Estimates, from a fitted model

For each compound: ML-estimated band gap [eV]; ML-estimated shear modulus μ [GPa]; ML-estimated formation energy [eV/atom]; ML-estimated volume per atom [Å³]
AsBr2La3Se5 | 2.04 20.8 -1.75 28.0
PdTa2O6 | 2.14 81 -2.54 11.83
Cs2Si(PS3)2 | 3.04 7.4 -0.89 28.6
NiSe0.5O0.5 | 0.70 40.0 -0.70 12.45
AgInOS | 1.80 26.7 -0.89 17.27
Ba0.06Sr5.94Se5S (C2/m, No. 12) | 3.70 30.0 -2.35 29.9
P2/c Y0.96Pr0.04Cl3O6 | 3.74 12.9 -0.89 17.12
MgAl2S3.6O0.4 | 4.35 36.4 -1.62 18.68